ML-r²SCAN+rVV10 predicts that monolayer phosphorene on As(01-12) has an unrelaxed work of separation W_sep of 0.39 J/m². ML-r²SCAN+rVV10 predicts that BiOBr monolayer supported on IrO2 (110) has an unrelaxed work of separation W_sep of 0.74 J/m². ML-r²SCAN+rVV10 gives Sb2Te3 monolayer supported on Pd (111) an unrelaxed work of separation W_sep of 1.89 J/m². ML-r²SCAN+rVV10 gives WS2 monolayer supported on ZrTe2 an unrelaxed work of separation W_sep of 0.27 J/m². ML-r²SCAN+rVV10 gives α-In2Se3 monolayer (tetrahedral In down) supported on Re (0001) an unrelaxed work of separation W_sep of 3.04 J/m². ML-r²SCAN+rVV10 gives monolayer phosphorene on NbN(100) an unrelaxed work of separation W_sep of 1.57 J/m². ML-r²SCAN+rVV10 predicts that PtTe2 monolayer supported on 1T-TaS2 has an unrelaxed work of separation W_sep of 0.32 J/m². ML-r²SCAN+rVV10 predicts that WSSe monolayer (Se side down) supported on Cu3Au (111) has an unrelaxed work of separation W_sep of 0.65 J/m². ML-r²SCAN+rVV10 predicts that ZrS2 monolayer supported on Td-MoTe2 has an unrelaxed work of separation W_sep of 0.27 J/m². ML-r²SCAN+rVV10 gives PtS2 monolayer supported on Pt3Sn (111) an unrelaxed work of separation W_sep of 1.21 J/m². ML-r²SCAN+rVV10 predicts that SnS2 monolayer supported on 1T-TaS2 has an unrelaxed work of separation W_sep of 0.23 J/m². ML-r²SCAN+rVV10 predicts that monolayer PtTe2 on Ni(111) has an unrelaxed work of separation W_sep of 1.68 J/m².